# A fitted model's guesses for real and hypothetical materials (not first-principles results)

| Formula | Symmetry | System | Method | Remark | Result |
|---|---|---|---|---|---|
| ScSGe | P63mc, #186 | - | ML-r²SCAN | - | ħω_p 3.29 eV |
| CaZr0.75Hf0.25O3/CaSnO3 on SrHf0.25Sn0.75O3(001) | - | - | an ML model of a dielectric-dependent hybrid with spin–orbit coupling | this method failed a lab check | valence band offset of the first layer with respect to the second layer 0.27 eV |
| amorphous Si9Sb5Te63Se23 | - | - | ML-r2SCAN+rVV10 | a learned potential made the glass | material density 5.13 g/cm³ |
| MoAu3 | Pm-3m | - | ML-r2SCAN, from the Fermi surface | - | mean plasma frequency 5.18 eV |
| In0.375Ga0.625As0.8125Sb0.1875/In0.25Al0.6875Ga0.0625As heterostructure on a (001) GaAs substrate | - | - | ML-HSE06 with spin–orbit coupling | this method failed a lab check | conduction band offset of the second layer with respect to the first layer 0.51 eV |
| BaGeSi3O9 | P-6c2, #188 | K substituting for Ba | ML-r2SCAN with HSE06 band edges | further charges may be stable | trap level Et − Ev (1-/0) 1.28 eV |
| Li2NiMn2O6 | Cmce | - | ML-r2SCAN+U | - | hole effective mass mp* 4.0 m0 |
| RbK2GdTa2O8 | P-3m1, #164 | - | ML-HSEsol | - | estimated Eg 5.89 eV |
| Ga2SbAs3 | P31, #144 | Se substituting for Sb | ML-r2SCAN with HSE06 band edges | further charges may be stable | trap level Et − Ev (0/1+) 0.69 eV |
| (21-1) Li4CdO3 surface | P21/c, #14 | - | ML-r2SCAN+rVV10 | - | valence band maximum below the vacuum level 4.46 eV |
| huntite-type LuAl3(BO3)4 | - | Al on the Lu site | ML-r²SCAN | further charges may be stable | trap level Et − Ev (0/1+) 1.12 eV |
| amorphous Si55B34Zn11 oxide | - | - | ML-r2SCAN with HSE06's shift | a learned potential made the glass; this method failed a lab check | estimated optical band gap (Tauc) 6.20 eV |
| MoAs | I41md, #109 | - | ML-r²SCAN | - | mean linear CTE at 300 K 7.3 ppm/K |
| K2TiF6 | P63mc, #186 | - | ML-r²SCAN | without LO-TO splitting | highest optical phonon frequency at Γ 648 1/cm |
| chalcopyrite BeGeAs2 | - | C substituting for As | ML-r2SCAN with HSE06 band edges | further charges may be stable | trap level Et − Ev (1-/0) 0.02 eV |
| In2CrSe4 | P-3m1, #164 | - | ML-r2SCAN+rVV10 | - | B0 33.9 GPa |
| (001) Ta2BC surface | Cmcm, #63 | - | ML-r²SCAN | - | work function φ 3.75 eV |
| Ba2Ag2AsP | P-6m2, #187 | - | ML-r²SCAN | - | conduction-band effective mass 0.44 m0 |
| InxGa1−xSb (x = 0.875)/InP heterostructure on a (001) InAs substrate | - | - | ML-HSE06 with spin–orbit coupling | this method failed a lab check | conduction band offset of the second layer with respect to the first layer -0.27 eV |
| YMnAlSiGe | R3m, #160 | - | ML-r²SCAN | - | ħω_p 2.66 eV |
| film of orthorhombic CaSO4(001) on orthorhombic RbO(011) | - | - | ML-r2SCAN+rVV10 | this method failed a lab check | interface separation energy 0.27 J m-2 |
| K4Mo2(O2)F10 | C2/m, #12 | - | ML-HSE06 | - | estimated Eg 3.04 eV |
| KScPd6Se8 | Imm2, #44 | neutral Se-site vacancy, selenium-rich environment | ML-r²SCAN | - | formation enthalpy 2.18 eV |
| Mo2O3(PO4)2 | Pc, #7 | - | ML-r2SCAN+U | - | hole effective mass mp* 7.8 m0 |